Formula, Symmetry, Theory, Result
U4InGeC2, "P-6m2, No. 187", ML-r2SCAN, ρ0 × λ 26 ×10⁻¹⁶ Ω m²
Rb4LiReI2Cl7, "P1, No. 1", ML-r²SCAN+rVV10, zero-point vibrational energy 24 meV/atom